Surrogate-model predictions for materials that may not exist (not simulated directly):

At the ML-DFT-PBEsol level, Y3NbN4 in #65 shows a G-modulus of 148 GPa.

According to ML-DFT-r2SCAN, Ba2Au5Ga3 in R-3 has a G-modulus of 16.2 GPa.

At the ML-DFT-r2SCAN level, Sc2Th2CN3 in #166 shows a G-modulus of 96 GPa.

At the ML-DFT-r2SCAN level, BiTaSeS2 in Pma2 shows a G-modulus of 17.4 GPa.

According to ML-DFT-r2SCAN, Ag3CuZn4S2Si2Te12 in #1 has a G-modulus of 18.1 GPa.

At the ML-r2SCAN+U level, Cs3K2Pd2F9 in #139 shows a G-modulus of 13.6 GPa.

According to ML-DFT-r2SCAN, Al4V2CoPd9 in Pm-3n has a G-modulus of 59 GPa.

According to ML-DFT-r2SCAN, LiMgFeGe in #119 has a G-modulus of 39.0 GPa.

At the ML-DFT-r2SCAN level, BaCu2MoRh2O9 in #62 shows a G-modulus of 78 GPa.

At the ML-DFT-r2SCAN level, ZrSc3ReTe5Mo in #25 shows a G-modulus of 43.0 GPa.

At the ML-r2SCAN+U+rVV10 level, Sr3ZnFeIrO7 in Imm2 shows a G-modulus of 53 GPa.

At the ML-r2SCAN+rVV10 level, SiNb5InSb in #25 shows a G-modulus of 73 GPa.

At the ML-DFT-r2SCAN level, Li11FeW7O28 in Cm shows a G-modulus of 29.7 GPa.

At the ML-DFT-r2SCAN level, Fe5Al2Si in #139 shows a G-modulus of 79 GPa.

According to ML-r2SCAN+rVV10, Ba3N in #193 has a G-modulus of 4.82 GPa.

According to ML-DFT-r2SCAN, NaCuSn2 in #63 has a G-modulus of 16.6 GPa.

According to ML-DFT-r2SCAN, BaNiIn6 in P4/mmm has a G-modulus of 27.9 GPa.

At the ML-DFT-r2SCAN level, Ti3NbGa8 in P3m1 shows a G-modulus of 78 GPa.

At the ML-DFT-r2SCAN level, Zn3GaN3 in #176 shows a G-modulus of 64 GPa.

At the ML-DFT-r2SCAN level, Nb21Fe14NiPd10 in #148 shows a G-modulus of 59 GPa.

According to ML-DFT-r2SCAN, ScNi2N4 in #58 has a G-modulus of 70 GPa.

At the ML-r2SCAN+rVV10 level, Rb2Hg2ZnS4 in #15 shows a G-modulus of 11.5 GPa.

At the ML-DFT-r2SCAN level, Mn6Al2Co4Pd3Pt9 in #5 shows a G-modulus of 77 GPa.

At the ML-DFT-r2SCAN level, W2Ag9In3 in P-3m1 shows a G-modulus of 32.5 GPa.